Predictions of a model fitted to DFT for materials that may not exist (not calculations)

Calculations on the Sr2FeO3Br bilayer with ML-r²SCAN+rVV10 (remark: this method failed a lab check) yield a work of separation of 0.324 J/m².